ML-r²SCAN predicts that Hg2VO3(PO4) (R3, #146) has an energy separation ΔE to the next valence band of 0.18 eV.
ML-r²SCAN predicts that Li2AlZn2FeF12 (P4_2nm, #102) has an energy separation ΔE to the next valence band of 0.00 eV.
ML-r²SCAN gives KAg3S2 (Fd-3m, #227) an energy separation ΔE to the next valence band of 0.00 eV.
ML-r²SCAN gives Pb2TcF8 (C2/m) an energy separation ΔE to the next valence band of 0.02 eV.
ML-r²SCAN+rVV10 gives K2SnTe2S (Cmc21) an energy separation ΔE to the next valence band of 0.05 eV.
ML-r²SCAN+rVV10 gives Rb2CdSb(SH)S3 (P-1, #2) an energy separation ΔE to the next valence band of 0.01 eV.
ML-r²SCAN predicts that LiNb3Te4O16 (P21/m) has an energy separation ΔE to the next valence band of 0.03 eV.
ML-r²SCAN+rVV10 gives CsKCoBr4 (Pmmm) an energy separation ΔE to the next valence band of 0.00 eV.
ML-r²SCAN+rVV10 gives B7H16NNiGe (P21/m) an energy separation ΔE to the next valence band of 0.02 eV.
ML-r²SCAN+rVV10 gives Te12H25NO13 (P1, #1) an energy separation ΔE to the next valence band of 0.14 eV.
ML-r²SCAN gives CsAcAg3PSe5S (R3m, #160) an energy separation ΔE to the next valence band of 0.12 eV.
ML-r²SCAN+rVV10 gives P12H12ClCuN4O4S4 (P-1) an energy separation ΔE to the next valence band of 0.03 eV.
ML-r²SCAN gives CsCdHfF7 (Cmcm, #63) an energy separation ΔE to the next valence band of 0.00 eV.
ML-r²SCAN gives Rb2KAg3F12 (R-3) an energy separation ΔE to the next valence band of 0.00 eV.
ML-r²SCAN+rVV10 gives C8H18N10S2 (P-1) an energy separation ΔE to the next valence band of 0.07 eV.
ML-r²SCAN predicts that CuBMo2O8 (C2/c) has an energy separation ΔE to the next valence band of 0.00 eV.
ML-r²SCAN+rVV10 predicts that SnV2Br6 (P-31c, #163) has an energy separation ΔE to the next valence band of 0.01 eV.
ML-r²SCAN+rVV10 gives Ba3HfZrS7 (P6_3/mmc, #194) an energy separation ΔE to the next valence band of 0.02 eV.
ML-r²SCAN+U gives CoGeNbO6 (P4_2nm, #102) an energy separation ΔE to the next valence band of 0.17 eV.
ML-r²SCAN+rVV10 predicts that La3Tb8HoSc4S24 (P1, #1) has an energy separation ΔE to the next valence band of 0.03 eV.
ML-r²SCAN gives LaTiNbS6 (Pna2_1, #33) an energy separation ΔE to the next valence band of 0.00 eV.
ML-r²SCAN+rVV10 gives KAgCdBr4 (P2_1/m, #11) an energy separation ΔE to the next valence band of 0.01 eV.
ML-r²SCAN gives Pr2Sb3O8C2 (Pnnm, #58) an energy separation ΔE to the next valence band of 0.00 eV.
ML-r²SCAN gives Sc2Ge2O5S2 (I4/mmm) an energy separation ΔE to the next valence band of 0.00 eV.